Source of all values: a machine-learned model estimating the named method's output, not calculations or measurements. Some random noise has been added.

Next is the Hf-on-La substitution in the first coordination shell of the Pd_i defect in LaAlO3, where ML-predicted HSE06 puts the binding energy (drop in energy from two distant neutral defects to one neutral pair) at 2.6 eV.
For the Ca-on-Ge substitution and Re occupying one Si site in adjacent positions in the SiGe (F-43m) lattice, ML-predicted HSE06 gives the binding energy (separated minus paired, all defects neutral) as about 2.3 eV.
System: a complex of one vacancy and one N and three Ga on adjoining lattice sites in silicon; functional: ML-predicted HSE06; total neutral-cluster binding energy: 6.3 eV.
The ML-predicted r2SCAN value of the solute segregation energy (energy with the dopant at its preferred interface site less that with it in the semiconductor) for one Li atom in an interstitial position at the interface of Si(001) with an overlayer of TaGe2 (CrSi2 type) (remark: an idealized interface) is about -0.8 eV.
Checked the ML-predicted HSE06 defect-pair binding energy (all species neutral, positive for attraction) for the first-neighbour pair formed by one Bi atom in place of a host W atom and the Cr adatom in monolayer WS2 and got 5.54 eV.
With ML-predicted r2SCAN, the segregation energy for one Bi atom in place of a host Si atom located at the Si(001)/BaSi boundary (remark: an idealized interface) is -1.5 eV.
If you need the pair stabilization energy (energy saved by combining two neutral defects into a neutral complex) for one Sr atom in place of a host Si atom in the first coordination shell of Hf at a site normally held by Si in SiGe (F-43m), ML-predicted HSE06 gives 1.1 eV.
Evaluating the association energy (energy released on pairing, with all species neutral) for one Pt atom in an interstitial position directly beside Y on a host lattice site in germanium with ML-predicted HSE06 gives 2.7 eV.
